Estimates, from a fitted model

Columns: ML-estimated band-gap energy [electron volts]; ML-estimated formation energy [eV/atom]
BaGa₁.₆In₀.₄GeS₆ 3.21, -1.16
KDySe₂ (R-3m, rhombohedral) 3.10, -1.99
SrTiSeS₂ 0.45, -1.80
Na₀.₇Ni₀.₉₉Co₀.₀₁O₂ 0.72, -1.30
AlIn₂Ag₃Se₆ 1.67, -0.55
CsIn(SO₃)₂ 4.82, -1.70
La₀.₁₀₈Nd₀.₀₁₂In₀.₅SbGa₀.₃₈ 0.30, -0.29
Li₆Gd₂CdSe₃S₄ 2.82, -1.64
Nb₆Cd₃Bi₂O₁₆ 1.79, -2.29
Mn₀.₂₃TePb₀.₇₇ 0.48, -0.37
TiCo0.27Ni0.73O3 2.29, -2.48
Cs₂PtO₃ 1.67, -1.22
AlNi₃O₅ 3.18, -1.88
Ba4MgSe5 3.04, -2.15
CaSbIO₂ 3.28, -2.02
K₃EuAs₂O₈ (P2₁/m, monoclinic) 3.10, -2.26
K₂P₂PdS₆ 2.14, -0.79
Sr₂HgS₃ 2.60, -1.67
Cu₆AsS₅F 1.46, -0.36
ZnW0.82Mo0.18O4 3.41, -2.08
CdAgAsSe3 1.57, -0.29
PdAg₁.₉₂Cd₁.₀₈Te₃ 0.65, -0.29
CaZn3Mn4O12 1.54, -2.05
Rb₂SeBr₆ 2.05, -1.03